Estimates, from a fitted model

# ML-estimated band gap E_g [eV]; ML-estimated shear modulus [GPa]
CaTa2.8Nb1.2O11 [P6322]: 3.97 56
Mn0.1Cu0.9O: 1.51 38.8
Au2Cs3Cl9: 2.22 5.5
NiNbO4 [I41md]: 1.33 69
BaGeAgSe3: 1.91 17.4
Rb2MgGeTe4 [I-42m]: 1.37 9.1
Tb6Rh0.2Ir0.8Br10: 0.73 12.5
In2FeSe3.92S0.08: 1.20 16.7
Ba3ClCoO4: 2.20 27.1
MnSi2: 0.62 119
Cl1.03Te0.9Se0.1: 1.72 7.6
C6H6Se5S: 2.27 5.1
Al1.47Ga0.53O3: 7.19 123
Pb0.96Zn0.04Br2: 3.65 7.2
NaTl2Ga3Se2S10: 2.17 14.4
Bi2YClS4: 1.41 25.3
Ga4Tl2BaSe8: 2.25 16.2
TiO1.7S0.3: 1.85 67
Ga0.95Sb0.05V4S8: 0.26 45.0
Rb6PbS5: 2.11 7.9
ILaNbO2: 1.09 37.4
CrO3Sb: 1.98 70
CuBi2O6: 1.13 47.6
NaSbSn: 0.38 13.8